Surrogate-model predictions for materials that may not exist (not simulated directly)

Within ML-r²SCAN+rVV10, Na8Cu16IrV7Se32 (P1) is found to have a bulk modulus of 28.5 GPa.
Within ML-DD-RSH-CAM with spin-orbit coupling, Zn3TeSe2 (#36) is found to have an estimated band gap of 2.67 eV.
Within ML-r²SCAN, a neutral Rh vacancy in Li2RhF6 (P42/mnm) (Rh-rich) is found to have an E_f of 9.34 eV.
Within ML-r²SCAN, Ba2Mg3Zn4HgSe6O12 (P-1) (remark: without LO-TO splitting) is found to have a highest Γ-point phonon frequency of 757 cm⁻¹.
Within ML-r²SCAN+rVV10, rock-salt NdS(100) grown on CaCu5-type YCo5(0001) (remark: this method failed a lab check) is found to have an ideal work of separation of 2.29 J m⁻².
Fe(110) on ZrO2-ended BaZrO3(001) (cubic perovskite structure) was studied in ML-r²SCAN+rVV10 with HSE06 band edges, where its Schottky barrier to the conduction band equals 1.34 eV.
Within ML-r²SCAN with HSE06's shift, amorphous Te81W19 oxide (remark: a learned potential made the glass; this method failed a lab check) is found to have an estimated Tauc gap of 3.51 eV.
Tl3SbCl6 (#14) was studied in ML-r²SCAN+rVV10, where its estimated band gap equals 2.45 eV.
amorphous Sr38Si31Ta23Sc8 oxide was studied in ML-r²SCAN (remark: a learned potential made the glass), where its estimated bandgap with tail states equals 4.15 eV.
Within ML-r²SCAN+rVV10, zinc-blende ZnTe(100) grown on scheelite-type CaZnF4(001) (remark: this method failed a lab check) is found to have an ideal work of separation of 0.46 J m⁻².
a-Ge–Ta–Y–O–N (16.8 at.% Ge, 13.7 at.% Ta, 4.6 at.% Y, 45.5 at.% O and 19.5 at.% N) was studied in an ML model of a learned potential, where its volumetric mass density equals 5.78 g/cc.
a (211)-oriented AgAlGeSiAs4 surface (#82) was studied in ML-r²SCAN+rVV10, where its ionisation energy equals 5.18 eV.
Ca2PtO4 (#61) was studied in ML-r²SCAN, where its shear modulus equals 50 GPa.
PbBiO2Br (C2/c) was studied in ML-r²SCAN+rVV10, averaged at 300 K, where its ⟨mh*⟩ equals 1.83 m₀.
Within ML-r²SCAN+rVV10, Al8O7Cl8 (#11) is found to have a shear modulus of 32.1 GPa.
Within ML-r²SCAN+rVV10 with HSE06 band edges, Co on Mg's site in MgCd2ZnTe4 (I-4) (remark: further charges may be stable) is found to have a (1-/0) defect level above the top of the valence band of 1.75 eV.